Surrogate-model predictions

Crystal & Theory & Remark & Interface separation energy [J m⁻²] \\
\hline
P-6m2 NbN(10-12) on Imma Zn2SnO4(010) [spinel (110)] & ML-estimated r2SCAN+rVV10 & this method failed a lab check: work of separation & 4.24 \\
cubic TmTl(110)/orthorhombic Ca2Si(011) stack & ML-estimated r2SCAN+rVV10 & this method failed a lab check: work of separation & 1.38 \\
tetragonal CoSn2(110)/cubic NdMg2(100) stack & ML-estimated r2SCAN+rVV10 & - & 2.46 \\
cubic YSe(100)/cubic SrTl(111) stack & ML-estimated r2SCAN+rVV10 & - & 0.87 \\
orthorhombic CrB(010)/orthorhombic ZrGe(001) stack & ML-estimated r2SCAN+rVV10 & - & 3.44 \\
Fd-3m ZrMo2(110) on Pm-3m Cu3Au(110) & ML-estimated r2SCAN+rVV10 & - & 4.03 \\
rhombohedral KLaO2(10-14)/cubic GaSb(110) stack & ML-estimated r2SCAN+rVV10 & - & 0.41 \\
cubic Rh(110)/hexagonal Hf5Al3N(10-10) stack & ML-estimated r2SCAN+rVV10 & - & 5.38 \\
hexagonal Dy(0001)/orthorhombic CoGe2(110) stack & ML-estimated r2SCAN+rVV10 & - & 3.48 \\
tetragonal NbRu(110)/tetragonal Co2B(101) stack & ML-estimated r2SCAN+rVV10 & - & 4.89 \\
orthorhombic Ag2GeS3(100)/orthorhombic RuGa2(111) stack & ML-estimated r2SCAN+rVV10 & - & 1.11 \\
hexagonal NbSi2(10-10)/cubic Ba3SnO(110) stack & ML-estimated r2SCAN+rVV10 & - & 1.57 \\